Properties predicted by machine learning (not simulated directly)

With ML-r2SCAN+rVV10 with HSE06 band edges, we obtain for the tetragonal ZnF₂(100)/tetragonal CuGaS₂(101) heterojunction a valence offset (film less substrate) of -4.12 eV.
With ML-r2SCAN+rVV10 with HSE06 band edges, we obtain for the monoclinic InGa₃N₄(010) [wurtzite (11-20)]/tetragonal Cu₂CdSiTe₄(110) heterojunction a valence offset (film less substrate) of -1.07 eV.
Calculations on the foordite SnNb₂O₆(100)/monoclinic HfZrO₄(102) [ferroelectric hafnia (210)] heterojunction with ML-r2SCAN+rVV10 with HSE06 band edges yield a valence offset (film less substrate) of 1.85 eV.
With ML-r2SCAN+rVV10 with HSE06 band edges, we obtain for the ferroelectric orthorhombic ZrO₂(100)/InSe(0001) [P6₃/mmc] heterojunction a valence offset (film less substrate) of -2.48 eV.